Surrogate-model predictions

According to surrogate HSE06, La at a site normally held by Ga with a single La atom replacing Ga as its nearest neighbour in zinc-blende GaAs has a complex binding energy for total charge 0 of -0.07 eV.
At the ML-predicted HSE06 level, Cl at an interstitial site immediately neighbouring the N-on-O substitution in θ-Al2O3 shows a binding energy (positive if they attract) (Fermi level at mid-gap) of 1.02 eV.
According to estimated HSE06, a nearest-neighbor pair of interstitial N and substitutional Lu on the Hf sublattice in baddeleyite-type HfO2 has a binding energy (positive if they attract) (Lu_Hf(-1) + N_i(-1) → Lu_Hf–N_i(-2)) of -0.07 eV.
According to ML-predicted HSE06, a Co atom at an interstitial site beside a Sn atom occupying an Al site in wurtzite AlN has a binding energy (positive if they attract) (Sn_Al(+1) + Co_i(+1) → Sn_Al–Co_i(+2)) of -0.58 eV.